These calculated values have been blurred a little, so none is exact

formula  symmetry  case  method  remark  result
Cu2O  Pn-3m  Cl on O's site next to Zn on Cu's site  approximate HSE  the host may rearrange around Cl_O–Zn_Cu(-1); the host may rearrange around Cl_O–Zn_Cu(-2)  trap level E_t − E_v (-/2-) 2.35 eV
AlN (aluminum nitride)  -  yttrium–lithium defect pair (Y_Al–Li_Al)  approximate HSE  -  trap level E_t − E_v (-/2-) 1.91 eV
θ-Al₂O₃  -  vacancy–gallium defect pair (V_Al–Ga_Al)  approximate HSE  -  trap level E_t − E_v (+/0) 0.37 eV
GaN (gallium nitride)  -  magnesium–lithium defect pair (Mg_Ga–Li_Ga)  approximate HSE  the host may rearrange around Li_Ga–Mg_Ga(0)  trap level E_t − E_v (0/-) 0.66 eV
baddeleyite-type HfO₂  -  scandium–scandium defect pair (Sc_Hf–Sc_Hf)  approximate HSE  the host may rearrange around Sc_Hf–Sc_Hf(+1)  trap level E_t − E_v (+/0) 0.59 eV
β-Si₃N₄  -  nitrogen-site vacancy (V_N)  approximate HSE  -  trap level E_t − E_v (2-/3-) 6.07 eV
CaF2  Fm-3m  vacancy of Ca next to a vacancy of Ca  approximate HSE  the host may rearrange around v_Ca–v_Ca(-2); v_Ca–v_Ca(-3) may not be converged  trap level E_t − E_v (2-/3-) 3.7 eV
monoclinic ZrO2  P21/c  C on O's site next to interstitial F  approximate HSE  C_O–F_i(+2) can rearrange into a lower defect; C_O–F_i(0) can rearrange into a lower defect; the host may rearrange around C_O–F_i(0); C_O–F_i can rearrange into a lower defect  trap level E_t − E_v (2+/0) 3.11 eV
2H-MoS₂  -  phosphorus–niobium defect pair (P_S–Nb_Mo)  approximate HSE  -  trap level E_t − E_v (0/-) 0.47 eV
GaP (gallium phosphide)  -  hydrogen–magnesium defect pair (Hᵢ–Mg_Ga)  approximate HSE  -  trap level E_t − E_v (0/2-) 1.53 eV
bromellite (BeO)  -  vacancy–fluorine defect pair (V_Be–F_O)  approximate HSE  -  trap level E_t − E_v (+/0) 1.49 eV
β-Ga₂O₃  -  fluorine–calcium defect pair (F_O–Ca_Ga)  approximate HSE  -  trap level E_t − E_v (+/0) 0.96 eV
4H-SiC  -  hydrogen–germanium defect pair (Hᵢ–Ge_Si)  approximate HSE  -  trap level E_t − E_v (+/-) 1.43 eV
Si  -  tin–indium defect pair (Sn_Si–In_Si)  approximate HSE  at or just beyond a band edge in HSE06  trap level E_t − E_v (+/0) 0.07 eV
cubic diamond (C)  -  boron-vacancy complex (V_C–B_C)  approximate HSE  -  trap level E_t − E_v (0/-) 1.66 eV
cubic Sc2O3  Ia-3  N on O's site next to a vacancy of Sc  approximate HSE  -  trap level E_t − E_v (+/0) 2.59 eV
hafnon (HfSiO₄)  -  nitrogen substituting for oxygen (N_O)  approximate HSE  -  trap level E_t − E_v (2+/+) 0.46 eV
InGaZnO4  P2/m  Sn on In's site next to W on In's site, an ordered alloy  approximate HSE  -  trap level E_t − E_v (3+/2+) 1.63 eV
MgO  Fm-3m  B on Mg's site next to Na on Mg's site  approximate HSE  -  trap level E_t − E_v (-/2-) 6.42 eV
ordered Hf₀.₅Zr₀.₅O₂  Pc  tungsten–fluorine defect pair (W_Hf–F_O), an ordered alloy  approximate HSE  -  trap level E_t − E_v (0/-) 4.62 eV
cubic BAs  F-43m  hydrogen–beryllium defect pair (Hᵢ–Be_B)  approximate HSE  -  trap level E_t − E_v (0/2-) 1.06 eV
diamond-cubic Ge  Fd-3m  S on Ge's site next to a vacancy of Ge  approximate HSE  -  trap level E_t − E_v (0/-) 0.3 eV
alpha-quartz SiO₂  -  sodium–magnesium defect pair (Naᵢ–Mg_Si)  approximate HSE  the host may rearrange around Mg_Si–Na_i(-3); Mg_Si–Na_i(-3) may not be converged; at or just beyond a band edge in HSE06  trap level E_t − E_v (-/3-) 7.89 eV
zinc-blende GaSb  F-43m  Zn on Ga's site next to a vacancy of Sb  approximate HSE  the host may rearrange around Zn_Ga–v_Sb(-2)  trap level E_t − E_v (0/2-) 0.12 eV
α-SnO  P4/nmm  vacancy–gallium defect pair (V_O–Ga_Sn)  approximate HSE  -  trap level E_t − E_v (+/-) 1.23 eV
rutile SnO₂  P4₂/mnm  vacancy–fluorine defect pair (V_Sn–F_O)  approximate HSE  F_O–v_Sn(+2) can rearrange into a lower defect; the host may rearrange around F_O–v_Sn(+2); a lower state of F_O–v_Sn(+2) may be missing; the host may rearrange around F_O–v_Sn(+1); F_O–v_Sn can rearrange into a lower defect  trap level E_t − E_v (2+/+) 1.34 eV
zinc-blende InP  F-43m  Mg on In's site next to Mg on In's site  approximate HSE  the host may rearrange around Mg_In–Mg_In(0)  trap level E_t − E_v (0/2-) 0.36 eV
rutile TiO2  P42/mnm  Al on Ti's site next to a vacancy of O  approximate HSE  sensitive to the host's soft mode  trap level E_t − E_v (+/0) 3.09 eV
2H-WSe₂  -  oxygen–chlorine defect pair (O_Se–Cl_Se)  approximate HSE  -  trap level E_t − E_v (+/0) 0.81 eV
ZnSe (zinc selenide)  -  vacancy–chlorine defect pair (V_Se–Cl_Se)  approximate HSE  the host may rearrange around Cl_Se–v_Se(+1)  trap level E_t − E_v (3+/+) 0.96 eV
zinc-blende GaAs  F-43m  In on Ga's site next to a vacancy of As  approximate HSE  -  trap level E_t − E_v (-/2-) 0.8 eV
tetragonal GeO₂  -  hydrogen–vacancy defect pair (Hᵢ–V_Ge)  approximate HSE  v_Ge–H_i can rearrange into a lower defect  trap level E_t − E_v (2-/3-) 1.97 eV